MgAl2SnAs4 in I-4 (temperature: 300) was studied in ML-r2SCAN+rVV10, where its mean lattice thermal conductivity with one isotope of each element at 300 K by the Boltzmann equation in r2SCAN equals 21 W/(m K).
FeHI2 in P63/mmc, no. 194 was studied in ML-r2SCAN+rVV10, where its mean lattice thermal conductivity with one isotope of each element at 300 K by the Boltzmann equation in r2SCAN equals 3 W/(m K).
the thallium manganese gold telluride TlMn3AuTe4 in Ima2, no. 46 was studied in ML-r2SCAN+rVV10, where its mean lattice thermal conductivity with one isotope of each element at 300 K by the Boltzmann equation in r2SCAN equals 0.30 W/(m K).
Within ML-r2SCAN+U, the cadmium calcium oxide CdCa2O4 in I41/amd, no. 141 (temp. 300 K) is found to have an isotopically pure lattice thermal conductivity of 8 W/(m K).
PtFe2UMgO9 in P4mm, no. 99 (temp. 300 K) was studied in ML-r2SCAN+U, where its isotopically pure lattice thermal conductivity equals 11 W/(m K).
Within ML-r2SCAN+U, the tin molybdenum oxide SnMoO4 in I41md, no. 109 (temp. 300 K) is found to have an isotopically pure lattice thermal conductivity of 27 W/(m K).
Within ML-r²SCAN, MnNa2Se2S in C2/m, no. 12 (temp. 300 K) is found to have an isotopically pure lattice thermal conductivity of 2.1 W/(m K).
ferric molybdate (Fe2Mo3O12) in R-3, no. 148 (temp. 300 K) was studied in ML-r2SCAN+U, where its isotopically pure lattice thermal conductivity equals 1.2 W/(m K).
Within ML-r2SCAN+rVV10, Sr2TeSe in R-3m, no. 166 (temp. 300 K) is found to have an isotopically pure lattice thermal conductivity of 7 W/(m K).
the silver titanium sulfide Ag8TiS6 in P4/mbm, no. 127 was studied in ML-r2SCAN+rVV10, where its mean lattice thermal conductivity with one isotope of each element at 300 K by the Boltzmann equation in r2SCAN equals 0.4 W/(m K).
Within ML-r²SCAN, NiAu2GaO6 in C2/c (at 300 K) is found to have an isotopically pure lattice thermal conductivity of 13 W/(m K).
Ag3CoTl2Mn3Cl13 in P3, no. 143 (temp. 300 K) was studied in ML-r2SCAN+U, where its isotopically pure lattice thermal conductivity equals 0.4 W/(m K).
Within ML-r2SCAN+D4, the silver aluminum tin sulfide Ag2Al2SnS6 in C2/m, no. 12 is found to have a mean lattice thermal conductivity with one isotope of each element at 300 K by the Boltzmann equation in r2SCAN of 4 W/(m K).
Within ML-r²SCAN, the indium tin oxide In4SnO8 in C2/m, no. 12 is found to have a mean lattice thermal conductivity with one isotope of each element at 300 K by the Boltzmann equation in r2SCAN of 10 W/(m K).
the magnesium osmium oxide Mg3Os2O8 in C2/m, no. 12 (temp. 300 K) was studied in ML-r²SCAN, where its isotopically pure lattice thermal conductivity equals 11 W/(m K).
Within ML-r²SCAN, BiPb6NaCs8O12 in R3, no. 146 (temperature: 300) is found to have a mean lattice thermal conductivity with one isotope of each element at 300 K by the Boltzmann equation in r2SCAN of 0.6 W/(m K).
TlCdN3O6 in P21, no. 4 (temp. 300 K) was studied in ML-r²SCAN, where its isotopically pure lattice thermal conductivity equals 0.8 W/(m K).
Within ML-r²SCAN, the lanthanum titanium vanadium oxide LaTiVO6 in Pna21, no. 33 (temp. 300 K) is found to have an isotopically pure lattice thermal conductivity of 2.7 W/(m K).
Within ML-r2SCAN+U, the nickel iron oxide NiFe3O8 in P1, no. 1 (temp. 300 K) is found to have an isotopically pure lattice thermal conductivity of 12 W/(m K).
KLaTe2Mo4O18 in P4/m, no. 83 (temp. 300 K) was studied in ML-r²SCAN, where its isotopically pure lattice thermal conductivity equals 1.4 W/(m K).
ferric arsenate (FeAsO4) in P21/c, no. 14 (temp. 300 K) was studied in ML-r2SCAN+U, where its isotopically pure lattice thermal conductivity equals 4 W/(m K).
Ca2LiSiN3 in P21/c, no. 14 (temp. 300 K) was studied in ML-r²SCAN, where its isotopically pure lattice thermal conductivity equals 3.1 W/(m K).
Within ML-r2SCAN+rVV10, CaMnAlSn2Te4Pd in P-1, no. 2 (temperature: 300) is found to have a mean lattice thermal conductivity with one isotope of each element at 300 K by the Boltzmann equation in r2SCAN of 0.7 W/(m K).
Within ML-r2SCAN+rVV10, LiBiUS4 in Imma is found to have a mean lattice thermal conductivity with one isotope of each element at 300 K by the Boltzmann equation in r2SCAN of 2.6 W/(m K).
AlKSiO4 in Pna21, no. 33 was studied in ML-r²SCAN, where its mean lattice thermal conductivity with one isotope of each element at 300 K by the Boltzmann equation in r2SCAN equals 1.6 W/(m K).
Within ML-r²SCAN, sodium selenate (Na2SeO4) in Pbcn, no. 60 (temp. 300 K) is found to have an isotopically pure lattice thermal conductivity of 1.3 W/(m K).
Within ML-r²SCAN, InSe2S5F in C2221, no. 20 (temp. 300 K) is found to have an isotopically pure lattice thermal conductivity of 0.8 W/(m K).
Within ML-r²SCAN, YP3Se3O6 in P-1 (at 300 K) is found to have an isotopically pure lattice thermal conductivity of 1.2 W/(m K).
CdCu2SnGe17Se4S2 in P-1 (at 300 K) was studied in ML-r²SCAN, where its isotopically pure lattice thermal conductivity equals 4 W/(m K).
Bi2Si3Se9 in P63/m, no. 176 (temp. 300 K) was studied in ML-r²SCAN, where its isotopically pure lattice thermal conductivity equals 0.7 W/(m K).
perovskite dysprosium chromite (temp. 300 K) was studied in ML-r2SCAN+U, where its isotopically pure lattice thermal conductivity equals 9 W/(m K).
Within ML-r²SCAN, the gallium rhodium oxide GaRhO3 in R-3, no. 148 is found to have a mean lattice thermal conductivity with one isotope of each element at 300 K by the Boltzmann equation in r2SCAN of 20 W/(m K).